# Predictions of a model fitted to DFT for real and hypothetical materials (not simulated directly)

## aluminum sulfide (Al2S3) (R-3c), (12-32) face, from the bulk band edges
ML-HSE06 results
ionization potential: 7.26 eV

## B6 Ba2 Cd1 O12 (R-3), (10-11) face, from the bulk band edges
ML-r²SCAN results
ionization potential: 6.97 eV

## Bi3LuS6 (R-3), (11-20) surface, from the bulk band edges
ML-HSE06 results
ionization potential: 5.89 eV

## O1 Tl1 (P2_1/c), (111) face, from the bulk band edges
ML-HSE06 results
ionization potential: 5.85 eV

## Ag2 Ba1 F6 (P-1), (011) face, from the bulk band edges
ML-HSE06 results
ionization potential: 8.55 eV

## Nb2SiBiP3S5 (Pmmn), (001) surface, from the bulk band edges
ML-HSE06 results
ionization potential: 5.51 eV

## Cu1 Pa1 S2 (I-42d), (001) face, from the bulk band edges
ML-HSE06 results
ionization potential: 4.99 eV

## AlWO3(OH)3 (P63), (11-21) surface, from the bulk band edges
ML-HSE06 results
ionization potential: 9.06 eV

## Be1 Se2 Zn1 (Cm), (010) face, from the bulk band edges
ML-r2SCAN+rVV10 results
ionization potential: 5.92 eV

## Ni1 O5 Zn4 (R3m), (0001) face, from the bulk band edges
ML-HSE06 results
ionization potential: 6.32 eV

## Al1 Cu1 S1 Te1 (Cc), (010) face, from the bulk band edges
ML-HSE06 results
ionization potential: 5.80 eV

## Au1 Li2 O4 Si1 (C2/c), (110) face, from the bulk band edges
ML-HSE06 results
ionization potential: 6.08 eV

## S2WO6 (Cmce), (110) surface, from the bulk band edges
ML-r²SCAN results
ionization potential: 6.41 eV

## Rb4OTe (Cmcm), (010) surface, from the bulk band edges
ML-HSE06 results
ionization potential: 2.83 eV

## C6H8CdI2N4 (C2/c), (100) face, from the bulk band edges
ML-HSE06 results
ionization potential: 5.89 eV

## Be1 Cs1 H3 (C2/m), (110) face, from the bulk band edges
ML-HSE06 results
ionization potential: 5.48 eV

## Ba1 O6 P1 V1 (P2_1/c), (001) face, from the bulk band edges
ML-r²SCAN results
ionization potential: 7.41 eV

## chromium phosphate (CrPO4) (Cmcm), (130) face, from the bulk band edges
ML-HSE06 results
ionization potential: 8.49 eV

## In6 O13 Ra4 (Iba2), (130) face, from the bulk band edges
ML-r²SCAN results
ionization potential: 4.48 eV

## cesium thiocyanate (CsSCN) (Pnma), (100) face, from the bulk band edges
ML-r2SCAN+rVV10 results
ionization potential: 5.77 eV

## K3 Np1 Se4 (P4_2/mnm), (201) face, from the bulk band edges
ML-HSE06 results
ionization potential: 4.59 eV

## Ca4 N4 Th1 (P2_1/c), (001) face, from the bulk band edges
ML-r²SCAN results
ionization potential: 2.03 eV

## Cd3 Mg9 Mo1 N16 W3 (Pmn2_1), (110) face, from the bulk band edges
ML-r²SCAN results
ionization potential: 4.89 eV

## Ag2 O1 S2 Te1 (Cc), (010) face, from the bulk band edges
ML-r2SCAN+rVV10 results
ionization potential: 5.84 eV

## Mn1 O6 Pb2 Zr1 (P4mm), (110) face, from the bulk band edges
ML-r²SCAN results
ionization potential: 5.00 eV

## Li1 N2 O6 Rb1 (I-42d), (100) face, from the bulk band edges
ML-HSE06 results
ionization potential: 8.36 eV

## CdC12N2H10I2 (P-1), (-112) surface, from the bulk band edges
ML-HSE06 results
ionization potential: 6.26 eV

## Hf1 N4 Zn2 Zr1 (P6_3), (10-10) face, from the bulk band edges
ML-r²SCAN results
ionization potential: 4.69 eV

## Ba2GaTaO6 (Fm-3m), (100) surface, from the bulk band edges
ML-r²SCAN results
ionization potential: 4.58 eV

## Cu1 P2 Rb5 (R-3m), (02-21) face, from the bulk band edges
ML-r2SCAN+rVV10 results
ionization potential: 1.74 eV

## Co1 Cu3 O8 (Iba2), (010) face, from the bulk band edges
ML-r2SCAN+U results
ionization potential: 6.94 eV

## Hf1 O6 Ti2 (C2/c), (11-1) face, from the bulk band edges
ML-r²SCAN results
ionization potential: 7.75 eV